# Estimates from a network trained on simulations (not calculations)

Calculations on an amorphous SiO2/HfO2 gate stack with 50% C–50% P oxide dipole layer with ML-DFT-r2SCAN (remark: a learned potential made the glass; this method failed a lab check; the HfO2 is largely crystalline) yield a shift in threshold voltage of -0.58 V.
With ML-DFT-r2SCAN, we obtain for an amorphous SiO2/HfO2 gate stack with 75% Ta–25% In oxide dipole layer (remark: a learned potential made the glass; this method failed a lab check; the HfO2 is largely crystalline) a shift in threshold voltage of -0.16 V.
Calculations on an amorphous SiO2/HfO2 stack with a layer of rubidium oxide with ML-DFT-r2SCAN (remark: a learned potential made the glass; this method failed a lab check; the HfO2 is largely crystalline) yield a shift in threshold voltage of -2.19 V.
Calculations on an amorphous SiO2/HfO2 gate stack with 75% Nd–25% Dy oxide dipole layer with ML-DFT-r2SCAN (remark: a learned potential made the glass; this method failed a lab check; the HfO2 is largely crystalline) yield a shift in threshold voltage of -0.54 V.
With ML-DFT-r2SCAN, we obtain for amorphous SiO2/HfO2 with an oxide layer of 50% Gd and 50% V (remark: a learned potential made the glass; this method failed a lab check; the HfO2 is largely crystalline) a shift in threshold voltage of -0.26 V.
With ML-DFT-r2SCAN, we obtain for amorphous SiO2/HfO2 with an oxide layer of 50% La and 50% Sr, at 10.9×10¹⁴ cations/cm² (remark: a learned potential made the glass; this method failed a lab check; the HfO2 is largely crystalline) a shift in threshold voltage of -0.96 V.
With ML-DFT-r2SCAN, we obtain for an amorphous SiO2/HfO2 gate stack with 75% Eu–25% Nd oxide dipole layer (remark: a learned potential made the glass; this method failed a lab check; the HfO2 is largely crystalline) a shift in threshold voltage of -0.45 V.
With ML-DFT-r2SCAN, we obtain for an amorphous SiO2/HfO2 gate stack with 75% Al–25% Te oxide dipole layer (remark: a learned potential made the glass; this method failed a lab check; the HfO2 is largely crystalline) a shift in threshold voltage of -0.07 V.
Calculations on an amorphous SiO2/HfO2 gate stack with 50% Ag–50% Pa oxide dipole layer with ML-DFT-r2SCAN (remark: a learned potential made the glass; this method failed a lab check; the HfO2 is largely crystalline) yield a shift in threshold voltage of -0.59 V.
Calculations on an amorphous SiO2/HfO2 gate stack with 75% Al–25% Sn oxide dipole layer with ML-DFT-r2SCAN (remark: a learned potential made the glass; this method failed a lab check; the HfO2 is largely crystalline) yield a shift in threshold voltage of 0.09 V.
Calculations on an amorphous SiO2/HfO2 stack with a layer of tungsten oxide with ML-DFT-r2SCAN (remark: a learned potential made the glass; this method failed a lab check; the HfO2 is largely crystalline) yield a shift in threshold voltage of -0.22 V.
With ML-DFT-r2SCAN, we obtain for an amorphous SiO2/HfO2 gate stack with 75% Li–25% Al oxide dipole layer (remark: a learned potential made the glass; this method failed a lab check; the HfO2 is largely crystalline) a shift in threshold voltage of -0.67 V.
With ML-DFT-r2SCAN, we obtain for an amorphous SiO2/HfO2 gate stack with 75% In–25% Nb oxide dipole layer (remark: a learned potential made the glass; this method failed a lab check; the HfO2 is largely crystalline) a shift in threshold voltage of -0.12 V.
Calculations on an amorphous SiO2/HfO2 gate stack with 75% Ti–25% Tl oxide dipole layer with ML-DFT-r2SCAN (remark: a learned potential made the glass; this method failed a lab check; the HfO2 is largely crystalline) yield a shift in threshold voltage of -0.35 V.
Calculations on a-SiO2/a-HfO2 (oxide layer: 50% Al + 50% In, 3.6×10¹⁴ cations/cm²) with ML-DFT-r2SCAN (remark: a learned potential made the glass; this method failed a lab check; the HfO2 is largely crystalline) yield a shift in threshold voltage of -0.01 V.
Calculations on a-SiO2/a-HfO2 (oxide layer: 50% La + 50% Ta, 10.9×10¹⁴ cations/cm²) with ML-DFT-r2SCAN (remark: a learned potential made the glass; this method failed a lab check; the HfO2 is largely crystalline) yield a shift in threshold voltage of -0.36 V.
Calculations on amorphous SiO2/HfO2 with an oxide layer of 75% Nb and 25% Sn with ML-DFT-r2SCAN (remark: a learned potential made the glass; this method failed a lab check; the HfO2 is largely crystalline) yield a shift in threshold voltage of -0.22 V.
Calculations on amorphous SiO2/HfO2 with an oxide layer of 50% Be and 50% Ge with ML-DFT-r2SCAN (remark: a learned potential made the glass; this method failed a lab check; the HfO2 is largely crystalline) yield a shift in threshold voltage of 0.09 V.
Calculations on an amorphous SiO2/HfO2 gate stack with 75% W–25% Zr oxide dipole layer with ML-DFT-r2SCAN (remark: a learned potential made the glass; this method failed a lab check; the HfO2 is largely crystalline) yield a shift in threshold voltage of -0.18 V.
With ML-DFT-r2SCAN, we obtain for amorphous SiO2/HfO2 with an oxide layer of 50% Be and 50% Ra (remark: a learned potential made the glass; this method failed a lab check; the HfO2 is largely crystalline) a shift in threshold voltage of -0.67 V.
Calculations on amorphous SiO2/HfO2 with an oxide layer of 75% Tm and 25% Pa with ML-DFT-r2SCAN (remark: a learned potential made the glass; this method failed a lab check; the HfO2 is largely crystalline) yield a shift in threshold voltage of -0.14 V.
With ML-DFT-r2SCAN, we obtain for an amorphous SiO2/HfO2 gate stack with 75% Pb–25% Pm oxide dipole layer (remark: a learned potential made the glass; this method failed a lab check; the HfO2 is largely crystalline) a shift in threshold voltage of -0.83 V.
With ML-DFT-r2SCAN, we obtain for TlO_x-inserted amorphous SiO2/HfO2 at a cation dose of 10.9×10¹⁴ cm⁻² (remark: a learned potential made the glass; this method failed a lab check; the HfO2 is largely crystalline) a shift in threshold voltage of -1.16 V.
Calculations on an amorphous SiO2/HfO2 gate stack with 50% Mo–50% Ta oxide dipole layer with ML-DFT-r2SCAN (remark: a learned potential made the glass; this method failed a lab check; the HfO2 is largely crystalline) yield a shift in threshold voltage of -0.29 V.
With ML-DFT-r2SCAN, we obtain for a-SiO2/a-HfO2 (oxide layer: 50% Be + 50% Lu, 10.9×10¹⁴ cations/cm²) (remark: a learned potential made the glass; this method failed a lab check; the HfO2 is largely crystalline) a shift in threshold voltage of -0.13 V.
Calculations on an amorphous SiO2/HfO2 gate stack with 75% Pa–25% V oxide dipole layer with ML-DFT-r2SCAN (remark: a learned potential made the glass; this method failed a lab check; the HfO2 is largely crystalline) yield a shift in threshold voltage of -0.26 V.
With ML-DFT-r2SCAN, we obtain for an amorphous SiO2/HfO2 gate stack with 75% La–25% Sc oxide dipole layer (remark: a learned potential made the glass; this method failed a lab check; the HfO2 is largely crystalline) a shift in threshold voltage of -0.54 V.
With ML-DFT-r2SCAN, we obtain for an amorphous SiO2/HfO2 gate stack with 75% Cs–25% Mo oxide dipole layer (remark: a learned potential made the glass; this method failed a lab check; the HfO2 is largely crystalline) a shift in threshold voltage of -1.74 V.
With ML-DFT-r2SCAN, we obtain for an amorphous SiO2/HfO2 gate stack with 50% Dy–50% Po oxide dipole layer (remark: a learned potential made the glass; this method failed a lab check; the HfO2 is largely crystalline) a shift in threshold voltage of -0.72 V.
With ML-DFT-r2SCAN, we obtain for an amorphous SiO2/HfO2 gate stack with 75% Sn–25% In oxide dipole layer (remark: a learned potential made the glass; this method failed a lab check; the HfO2 is largely crystalline) a shift in threshold voltage of -0.04 V.
Calculations on amorphous SiO2/HfO2 with an oxide layer of B, at 3.6×10¹⁴ cations/cm² with ML-DFT-r2SCAN (remark: a learned potential made the glass; this method failed a lab check; the HfO2 is largely crystalline) yield a shift in threshold voltage of -0.14 V.
Calculations on amorphous SiO2/HfO2 with an oxide layer of 50% Be and 50% Bi with ML-DFT-r2SCAN (remark: a learned potential made the glass; this method failed a lab check; the HfO2 is largely crystalline) yield a shift in threshold voltage of -0.41 V.